At the ML-r2SCAN+U level, monoclinic Ni2(SO4)3 (space group C2/c) shows a bare plasma frequency ω_pl of 0.6 eV. At the ML-r2SCAN level, orthorhombic WCo3Ag2 (space group Pmmn) shows a bare plasma frequency ω_pl of 3.1 eV. At the ML-r2SCAN level, La6Ru2Sn (space group C2/m) shows a bare plasma frequency ω_pl of 2.5 eV. According to ML-r2SCAN, cubic O6Rh7Ga16 (space group Fm-3m) has a bare plasma frequency ω_pl of 2.6 eV.